Estimated by a model fitted to DFT

{"formula": "wurtzite GaN", "sg": "P63mc", "case": "Be on Ga's site next to interstitial N", "xc": "ML-estimated HSE06", "remark": "shallow levels aren't counted", "(0/-) defect level above the top of the valence band [eV]": 2.65}
{"formula": "wurtzite AlN", "sg": "P63mc", "case": "complex of S incorporated on the N sublattice and Mn incorporated on the Al sublattice", "xc": "ML-HSE06", "remark": "shallow levels aren't counted", "(0/-) defect level above the top of the valence band [eV]": 5.4}